Estimates, from a fitted model

For each compound: ML-estimated highest phonon frequency [cm⁻¹]; ML-estimated average atomic volume [Å³]; ML-estimated Debye temperature θ_D [K]; ML-estimated Young modulus [GPa]; ML-estimated formation enthalpy [eV/atom]
Co8.04Ni0.96S8 is 374, 14.31, 431, 149, -0.50
Ca3.82Ni10.18As7 is 262, 15.39, 327, 124, -0.63
C2 Na3 O4 is 1529, 12.73, 395, 43.2, -1.7
hexagonal Al1 C1 Li1 [P63/mmc] is 702, 10.37, 855, 224, -0.34
GdV2H4IO8 is 2262, 13.11, 305, 53, -2.0
Cu2 K1 Li6 Mn1 N6 is 924, 11.17, 462, 95, -0.45
PtN4 is 1603, 11.68, 325, 107, 0.65
Pd3Tl2Se2 is 214, 20.6, 166, 60, -0.35
Ba3La5I9O33 is 762, 16.83, 250, 61, -1.7
SrV2FeAg2O8 [P-3] is 855, 13.17, 354, 95, -2.0
Ce0.94La0.06CuSb2 is 179, 24.1, 227, 87, -0.79
Ta3Cl8 is 420, 22.9, 190, 41.0, -1.4
ZnMoS4 is 497, 23.3, 242, 38.1, -0.62
Ge1 N1 Ta1 is 569, 12.80, 449, 323, -0.72
CaYb2As2 is 203, 26.1, 244, 86, -1.4
RbNbSi3O9 is 1156, 14.65, 479, 113, -3.0